Machine-learning estimates, not calculations

β-Si3N4, phosphorus at the silicon position complexed with tantalum at the silicon position (PSi–TaSi)
functional: ML-estimated HSE06
pairing energy (positive means attraction) for P(Si) (q = -3) + Ta(Si) (q = -1) → (P(Si)–Ta(Si)) (q = -4): 0.65 eV

AlN, arsenic at the aluminum position complexed with tin at the aluminum position (AsAl–SnAl)
functional: surrogate HSE06
pairing energy (positive means attraction) for neutral pair from neutral constituents: 0.65 eV

tetragonal SrTiO3, arsenic at the strontium position complexed with sodium at the strontium position (AsSr–NaSr)
functional: ML-predicted HSE06
remark: shallow levels aren't counted
Ec − ε(0/-2): 0.56 eV

diamond cubic Si (Fd-3m), interstitial Cl next to interstitial Li
functional: ML-predicted HSE06
pairing energy (positive means attraction) for Cl(i) (q = 0) + Li(i) (q = +1) + e⁻ → (Cl(i)–Li(i)) (q = 0): 0.68 eV

bixbyite In2O3, silicon at the indium position complexed with titanium at the indium position (SiIn–TiIn)
functional: estimated HSE06
pairing energy (positive means attraction) for Si(In) (q = +1) + Ti(In) (q = +1) → (Si(In)–Ti(In)) (q = +2): -0.03 eV

zinc blende Si0.5Ge0.5, oxygen at the silicon position complexed with selenium at the germanium position (OSi–SeGe), compositionally ordered alloy
functional: ML-HSE06
pairing energy (positive means attraction) for O(Si) (q = 0) + Se(Ge) (q = +1) → (O(Si)–Se(Ge)) (q = +1): 2.12 eV

monoclinic ordered Hf0.5Zr0.5O2 (Pc), indium at the zirconium position complexed with a hafnium monovacancy (InZr–VHf), compositionally ordered alloy
functional: ML-predicted HSE06
pairing energy (positive means attraction) for neutral pair from neutral constituents: 0.82 eV

rhombohedral perovskite LaAlO3, carbon at the oxygen position complexed with hafnium at the aluminum position (CO–HfAl)
functional: surrogate HSE06
pairing energy (positive means attraction) for C(O) (q = +6) + Hf(Al) (q = +1) → (C(O)–Hf(Al)) (q = +7): -1.06 eV

wurtzite GaN (P63mc), Mn on Ga's site next to Zn on Ga's site
functional: ML-predicted HSE06
remark: shallow levels aren't counted
ε(-1/-2) − Ev: 2.28 eV

o-HfO2 (Pca21), tantalum at the hafnium position complexed with interstitial nickel (Ta(Hf)–Ni(i))
functional: estimated HSE06
pairing energy (positive means attraction) for Ta(Hf) (q = +1) + Ni(i) (q = +3) → (Ta(Hf)–Ni(i)) (q = +4): -0.42 eV

cubic C (Fd-3m), substitutional sulfur complexed with interstitial chromium (S(C)–Cr(i))
functional: ML-estimated HSE06
pairing energy (positive means attraction) for S(C) (q = -1) + Cr(i) (q = -1) → (S(C)–Cr(i)) (q = -2): 3.27 eV

monoclinic ZrO2 (P21/c), gallium at the zirconium position complexed with tin at the zirconium position (GaZr–SnZr)
functional: ML-HSE06
remark: shallow levels aren't counted
Ec − ε(0/-1): 4.41 eV

alpha-Al2O3 (R-3c), In on Al's site next to La on Al's site
functional: surrogate HSE06
remark: shallow levels aren't counted
Ec − ε(0/-2): 0.57 eV

anatase TiO2 (I41/amd), Li on Ti's site next to Nb on Ti's site
functional: ML-HSE06
remark: shallow levels aren't counted
ε(+1/0) − Ev: 1.22 eV

h-BN, iron at the boron position complexed with interstitial hydrogen (Fe(B)–H(i))
functional: surrogate HSE06
pairing energy (positive means attraction) for Fe(B) (q = -1) + H(i) (q = +1) → (Fe(B)–H(i)) (q = 0): 3.06 eV

3C-SiC, bismuth at the carbon position complexed with gallium at the silicon position (BiC–GaSi)
functional: estimated HSE06
pairing energy (positive means attraction) for neutral pair from neutral constituents: 2.56 eV

alpha-CaF2, barium at the calcium position complexed with carbon at the fluorine position (BaCa–CF)
functional: ML-HSE06
remark: shallow levels aren't counted
ε(-1/-2) − Ev: 6.75 eV

AlAs, hafnium at the aluminum position complexed with tungsten at the aluminum position (HfAl–WAl)
functional: ML-estimated HSE06
pairing energy (positive means attraction) for EF = Ev + Eg/2: -0.07 eV

rhombohedral LiTaO3 (R3c), antimony diffusing interstitially, rhombohedral, q=+5
functional: estimated r2SCAN
migration barrier: 3.5 eV

2H-WS2, beryllium at the tungsten position complexed with selenium at the sulfur position (BeW–SeS)
functional: ML-HSE06
pairing energy (positive means attraction) for Be(W) (q = -2) + Se(S) (q = 0) → (Be(W)–Se(S)) (q = -2): 0.07 eV

GaAs, beryllium at the gallium position complexed with strontium at the gallium position (BeGa–SrGa)
functional: surrogate HSE06
pairing energy (positive means attraction) for Be(Ga) (q = -1) + Sr(Ga) (q = -1) → (Be(Ga)–Sr(Ga)) (q = -2): -0.05 eV

bixbyite Sc2O3, interstitial carbon complexed with interstitial sodium (C(i)–Na(i))
functional: ML-predicted HSE06
remark: shallow levels aren't counted
acceptor ionization energy (0/-1): 3.66 eV

BAs (F-43m, No. 216), Cu–vacancy pair moving on the B sublattice, zinc-blende, q=-1
functional: ML-predicted r2SCAN
migration barrier: 3.46 eV

α-quartz SiO2, phosphorus at the silicon position complexed with interstitial hydrogen (P(Si)–H(i))
functional: ML-estimated HSE06
remark: shallow levels aren't counted
ε(0/-2) − Ev: 7.21 eV

Mo, migration of the Na(Mo)–V(Mo) pair
functional: ML-r2SCAN
migration barrier: 1.58 eV

GaSb, zirconium at the gallium position complexed with an antimony monovacancy (ZrGa–VSb)
functional: ML-HSE06
pairing energy (positive means attraction) for Zr(Ga) (q = +1) + V(Sb) (q = -1) + e⁻ → (Zr(Ga)–V(Sb)) (q = -1): 1.05 eV

ceria (CeO2) (Fm-3m), fluorine at the oxygen position complexed with interstitial hydrogen (F(O)–H(i))
functional: estimated HSE06
pairing energy (positive means attraction) for F(O) (q = +1) + H(i) (q = 0) → (F(O)–H(i)) (q = +1): 0.11 eV

wurtzite BeO, magnesium at the beryllium position complexed with interstitial lithium (Mg(Be)–Li(i))
functional: estimated HSE06
remark: shallow levels aren't counted
ε(+1/-1) − Ev: 7.54 eV

MgO, manganese at the magnesium position complexed with yttrium at the magnesium position (MnMg–YMg)
functional: ML-predicted HSE06
pairing energy (positive means attraction) for Mn(Mg) (q = 0) + Y(Mg) (q = +1) → (Mn(Mg)–Y(Mg)) (q = +1): 0.11 eV

α-quartz GeO2, tin at the germanium position complexed with interstitial cobalt (Sn(Ge)–Co(i))
functional: ML-HSE06
remark: shallow levels aren't counted
ε(+1/-1) − Ev: 4.64 eV

beta-Ga2O3, molybdenum at the gallium position complexed with a gallium monovacancy (MoGa–VGa)
functional: ML-HSE06
pairing energy (positive means attraction) for Mo(Ga) (q = +1) + V(Ga) (q = -2) → (Mo(Ga)–V(Ga)) (q = -1): 2.31 eV

ZnTe, silicon diffusing interstitially, q=+4
functional: surrogate r2SCAN
migration barrier: 1.31 eV